Throughout this document, values are a machine-learned model's estimates of what the named functional would produce, not calculations or measurements. Some random noise has been added.

The relaxed interfacial work of separation for a layer of Cu(111) on a substrate of CaO(001) with 2.5 S atoms per square nanometre sandwiched between them (remark: this method failed a lab check: a work of adhesion's change between two substrates), according to ML-r2SCAN+rVV10, is about 0.60 J m⁻².
Turning to Cu(001) deposited over H at an areal density of 8.8 nm^-2 on MgF2(110) (remark: this method failed a lab check: a work of adhesion's change between two substrates), the ML-r2SCAN+rVV10 relaxed interfacial work of separation amounts to about 0.57 J m⁻².
For a system consisting of a layer of V(110) on a substrate of LaInO3(100) with 4.3e14 atoms/cm² of H sandwiched between them (remark: not checked against measurements), the ML-r²SCAN separation energy per unit area (after relaxation, impurity kept on the side that minimizes the energy) is 2.6 J m⁻².
For the relaxed work of separation (impurity left on the energetically preferred surface) for Sn(100) on YF3(001) with F at an areal density of 9.2 nm^-2 between them (remark: this method failed a lab check: a work of adhesion's change between two substrates), the ML-r2SCAN+rVV10 value is 1.1 J m⁻².
According to ML-r2SCAN+rVV10, the separation energy per unit area (after relaxation, impurity kept on the side that minimizes the energy) for the Sn(100)/Mo-terminated Mo2B(001) stack with 8.7 N atoms per square nanometre between the layers (remark: this method has passed no lab check, and failed one on pairs that react) equals 1.2 J m⁻².
At the ML-r²SCAN level, the relaxed work of separation for In(101)/B-terminated TaB2(0001) with 12.1 Cr atoms per square nanometre between film and substrate (remark: not checked against measurements) is 2.42 J m⁻².
[ML-r2SCAN+rVV10] The work of adhesion (energy per area to part the interface into relaxed surfaces, leaving the impurity where the energy is lower) for the In(101)/TiSi(210) interface with Cr at 0.40 monolayer coverage (remark: this method has passed no lab check, and failed one on pairs that react) is about 2.16 J m⁻².
The ML-r²SCAN prediction for the interfacial work of separation of Mo(110) on V-terminated SrVO3(001) with 10.3 B atoms per square nanometre between them (remark: not checked against measurements) is 1.5 J m⁻².
ML-r2SCAN+rVV10 puts the separation energy per unit area (after relaxation, impurity kept on the side that minimizes the energy) for N-terminated tungsten carbide-structured TaN(0001) coated with Cu(001), with 0.19 ML of Si at the boundary (remark: this method has passed no lab check, and failed one on pairs that react) at about 2.8 J m⁻².
If you need the relaxed separation energy per unit area for the Mo(110)/LaScO3(001) stack with P at an areal density of 10.7 nm^-2 between the layers (remark: not checked against measurements), ML-r²SCAN gives 0.70 J m⁻².
The table lists the ML-r²SCAN work of separation (relaxed separated slabs minus the joined interface, per unit area, with the impurity on its preferred side) for an interface holding S impurities at 5.3e14 cm⁻² between Co(0001) and Y2SiO5(-111) (remark: not checked against measurements) as about 0.4 J m⁻².
Estimated relaxed separation work for Al(111) on MgF2(110) with 3.8 atoms/nm² of O trapped beneath the film (remark: not checked against measurements) (ML-r²SCAN): about 0.40 J m⁻².
